# Output of a DFT surrogate (not calculations)

Calculations on Ba6Ca2Si4Cl6O13 (P-1) with ML-r2SCAN meta-GGA yield a highest polar longitudinal frequency of 1009 cm-1.
Calculations on Br5 Ca1 Cs1 Fe2 S1 (R3c, #161) with ML-r2SCAN+rVV10 and r2SCAN yield a highest polar longitudinal frequency of 329 cm-1.
With ML-r2SCAN and r2SCAN+rVV10, we obtain for ordered MgTe0.5Se0.5 (P3m1, #156) a highest polar longitudinal frequency of 324 cm-1.
With ML-r2SCAN and r2SCAN+rVV10, we obtain for Ge3 S2 Te1 (C2, #5) a highest polar longitudinal frequency of 344 cm-1.